Machine-learning estimates, not calculations

Ga2O3 in #12, migration of the Li_Ga–Vac_Ga pair, β-phase, 5- charge state
functional: ML-DFT-r2SCAN
migration barrier: 1.59 eV

alpha-Al2O3 in R-3c, Ga on Al's site next to interstitial Mn
functional: surrogate DFT-HSE06
pair binding energy (Ga_Al^{0} + Mn_i^{0} ⇌ (Ga_Al-Mn_i)^{0}, energy released on pairing): 0.31 eV

monoclinic HfO2 in P21/c, vacancy of O next to interstitial Mn
functional: ML-predicted DFT-HSE06
remark: shallow levels aren't counted
acceptor ionization energy (0/−): 4.63 eV

alpha-quartz SiO2 in P3221, interstitial Be next to interstitial Cr
functional: estimated DFT-HSE06
pair binding energy (Be_i^{0} + Cr_i^{-} ⇌ (Be_i-Cr_i)^{-}, energy released on pairing): 0.81 eV

O2Zr in #137, migration of the Zn_Zr–Vac_Zr pair, tetragonal, 6- charge state
functional: ML-predicted DFT-HSE06
migration barrier: 2.6 eV

BN in #216, complex of the cobalt interstitial and substitutional carbon on the nitrogen site
functional: ML-estimated DFT-HSE06
pair binding energy (neutral defects, energy released on pairing): 5.3 eV

SiC in P63mc, Sn migration by the vacancy mechanism, 4H, on C's site, paired with a vacancy of C, charge +2
functional: surrogate DFT-HSE06
migration barrier: 6.8 eV

Si, complex of zinc on a lattice site and palladium on a lattice site
functional: ML-estimated DFT-HSE06
pair binding energy (Fermi energy at the conduction band edge, energy released on pairing): 0.55 eV

hafnon (HfO4Si), complex of the manganese interstitial and an oxygen-on-silicon antisite defect
functional: ML-DFT-HSE06
pair binding energy (O_Si^{3-} + Mn_i^{0} ⇌ (O_Si-Mn_i)^{3-}, energy released on pairing): 3.81 eV

2H-WS2 in P63/mmc, interstitial F next to interstitial H
functional: ML-predicted DFT-HSE06
pair binding energy (neutral defects, energy released on pairing): 2.1 eV

N4Si3 in #176, Sc_i migration, β-phase, 3+ charge state
functional: estimated DFT-HSE06
migration barrier: 0.35 eV

InGaZnO4 in P2/m, Sr on Zn's site next to Zr on Zn's site, an ordered alloy
functional: ML-estimated DFT-HSE06
pair binding energy (neutral defects, energy released on pairing): 0.14 eV

zinc-blende GaAs in F-43m, Al on Ga's site next to Si on Ga's site
functional: ML-predicted DFT-HSE06
pair binding energy (neutral defects, energy released on pairing): -0.02 eV

wurtzite AlN in P63mc, Br on N's site next to Mn on Al's site
functional: ML-DFT-HSE06
pair binding energy (Br_N^{+} + Mn_Al^{-} ⇌ (Br_N-Mn_Al)^{0}, energy released on pairing): 1.46 eV

GeO2 in #152, migration of the Se_O–Vac_O pair, α-quartz, 2+ charge state
functional: estimated DFT-r2SCAN
migration barrier: 2.92 eV

SZn in #216, migration of the Ti_Zn–Vac_Zn pair, zinc-blende, neutral charge state
functional: surrogate DFT-r2SCAN
migration barrier: 1.61 eV